Rough figures, taken from calculations and perturbed at random

approximate HSE06 run on cubic Y2O3, complex of substitutional F on the O sublattice and a Ge_Y substitution finished: pair binding energy at total charge 0 = 0.94 eV
approximate HSE06 run on rutile TiO2, O vacancy as a nearest neighbour of one F atom in place of a host O atom (remark: sensitive to the host's soft mode; F_O–v_O(+3) may not be converged) finished: binding energy (positive if they attract) (Fermi level at mid-gap) = -0.11 eV
approximate HSE06 run on 2H-MoS2, P substituting for S paired with Re in place of one Mo atom (remark: the donor level of Re_Mo is probably too deep) finished: binding energy associated with P_S(-1) + Re_Mo(+1) → P_S–Re_Mo(0) = 0.58 eV
approximate HSE06 run on HfZrO4 (space group Pc), complex of N substituting for O and substitutional Sr on the Hf sublattice, an ordered alloy (remark: the host may rearrange around N_O–Sr_Hf(+3)) finished: binding energy (attraction positive) for N_O(+3) + Sr_Hf(0) → N_O–Sr_Hf(+3) = 1.61 eV
approximate HSE06 run on α-quartz SiO2, complex of a B_Si substitution and a H atom at an interstitial site finished: binding energy, neutral complex from neutral partners = 5.65 eV
approximate HSE06 run on wurtzite GaN, interstitial N paired with the As-on-N substitution at nearest-neighbour distance (remark: As_N–N_i(-1) is lower with its parts further apart) finished: binding energy (Fermi level at the conduction band's bottom) = -0.28 eV
approximate HSE06 run on zinc-blende ZnSe, V_Se-H_i complex finished: binding energy at E_F = mid-gap = 1.79 eV
approximate HSE06 run on bulk 2H-WS2, H_i defect and the C_S substitutional defect on neighbouring sites finished: pair binding energy for a Fermi level at mid-gap = 3.73 eV
approximate HSE06 run on wurtzite AlN, Ga on Al's site next to Y on Al's site finished: pair binding energy at total charge 0 = -0.31 eV
approximate HSE06 run on α-Al2O3, C at a site normally held by Al and Ca substituting for Al on neighbouring sites (remark: C_Al–Ca_Al(-4) has rearranged away from the named sites; the host may rearrange around C_Al–Ca_Al(-4); C_Al–Ca_Al(-4) may not be converged; the host may rearrange around C_Al(-3)) finished: reaction energy gain for C_Al(-3) + Ca_Al(-1) → C_Al–Ca_Al(-4) = -0.79 eV
approximate HSE06 run on monoclinic HfO2 (space group P21/c), complex of barium in place of one hafnium atom and a H_i interstitial finished: binding energy for Ba_Hf(-2) + H_i(-1) → Ba_Hf–H_i(-3) = 0.2 eV
approximate HSE06 run on c-Si, H interstitial directly beside Sn on the Si sublattice finished: binding energy (positive if they attract) (Fermi level at mid-gap) = -0.39 eV
approximate HSE06 run on ZrSiO4 (space group I41/amd), complex of a single Al atom replacing Si and Al on the Si sublattice at nearest-neighbour separation finished: energy lowering upon pairing, Al_Si(-1) + Al_Si(-1) → Al_Si–Al_Si(-2) = 0.05 eV
approximate HSE06 run on α-quartz GeO2, Si_Ge-V_O pair finished: pair binding energy for a Fermi level at the conduction band's bottom = -1.37 eV
approximate HSE06 run on tetragonal SrTiO3, Na_Sr-H_i complex (remark: sensitive to the host's soft mode; the perfect host can distort, which the reference lacks) finished: binding energy (positive if they attract) (between neutral defects) = 2.98 eV
approximate HSE06 run on crystalline InGaZnO4, with Ga and Zn ordered in rows, single Zn atom replacing Ga immediately neighbouring the Si-on-Ga substitution finished: binding energy (positive if they attract) (Si_Ga(+1) + Zn_Ga(0) → Si_Ga–Zn_Ga(+1)) = 0.03 eV
approximate HSE06 run on zinc-blende InP, Se on P's site next to Sn on In's site finished: equilibrium binding energy at the valence band's top = -0.64 eV
approximate HSE06 run on hafnon (HfSiO4), vacancy on the O sublattice in the first coordination shell of the N-on-O substitution (remark: the host may rearrange around N_O–v_O(+6); N_O–v_O(+6) may not be converged) finished: stabilization energy of the pair in N_O(+4) + v_O(+2) → N_O–v_O(+6) = -1.68 eV
approximate HSE06 run on 4H-SiC, Mg substituting for Si and a vacancy on the Si sublattice side by side (remark: Mg_Si–v_Si(0) can rearrange into a lower defect; Mg_Si–v_Si can rearrange into a lower defect; v_Si can rearrange into a lower defect) finished: binding energy of the pair in charge state 0 = 1.55 eV
approximate HSE06 run on hexagonal BN, nearest-neighbor pair of oxygen in place of one nitrogen atom and magnesium substituting for boron finished: charge-neutral pair binding energy = 6.58 eV
approximate HSE06 run on β-Ga2O3, 1NN complex of the Ca-on-Ga substitution with F occupying one O site finished: binding energy of the neutral pair = 3.91 eV
approximate HSE06 run on wurtzite BeO (space group P63mc), hydrogen atom at an interstitial site beside a hydrogen atom at an interstitial site finished: binding energy when E_F lies at the valence band's top = -0.71 eV
approximate HSE06 run on Ge-I, complex of a H atom at an interstitial site and a H interstitial finished: binding energy with pair and constituents neutral = 2.9 eV
approximate HSE06 run on monoclinic ZrO2, Ge on the Zr sublattice with the Cl_O substitutional defect as its nearest neighbour (remark: Cl_O–Ge_Zr(+5) may not be converged; the host may rearrange around Cl_O–Ge_Zr(+5); the host may rearrange around Cl_O(+3)) finished: equilibrium binding energy at the host's own trapped hole's level = 1.27 eV